# Learned estimates of DFT results for known or invented materials

* amorphous Si$_{0.22}$Se$_{0.78}$: ML-HSE06 hybrid DFT (remark: a learned potential made the glass) predicted band gap excluding tail states 2.6 eV
* amorphous Ge$_{0.1}$Si$_{0.23}$Te$_{0.1}$Se$_{0.57}$: ML-HSE06 hybrid DFT (remark: a learned potential made the glass) predicted band gap excluding tail states 2.4 eV
* amorphous Ga$_{0.28}$Sb$_{0.19}$S$_{0.53}$: ML-HSE06 hybrid DFT (remark: a learned potential made the glass) predicted band gap excluding tail states 2.3 eV
* amorphous Ge$_{0.65}$Ta$_{0.35}$O$_{2.175}$: ML-HSE06 hybrid DFT (remark: a learned potential made the glass) predicted band gap (tail states included) 4.9 eV